amorphous Ti0.7Dy0.3O1.85 on GaN / ML-r2SCAN with hybrid band edges (remark: a learned potential made the glass; this method failed a lab check; 4f levels left out) / conduction-edge offset (insulator minus the semiconductor): 0.8 eV
Hf0.9Y0.1O1.95 on top of Si / ML-r2SCAN with hybrid band edges, after melting in r2SCAN (remark: this method failed a lab check) / conduction-edge offset (insulator minus the semiconductor): 1.6 eV
amorphous Hf0.6Nb0.4O2.2 on InP / ML-r2SCAN with hybrid band edges (remark: a learned potential made the glass; this method failed a lab check) / conduction-edge offset (insulator minus the semiconductor): 1.8 eV
Hf0.5Zr0.5O1.71N0.19 on top of 4H-SiC / ML-r2SCAN with hybrid band edges (remark: a learned potential made the glass; this method failed a lab check) / conduction-edge offset (insulator minus the semiconductor): 0.3 eV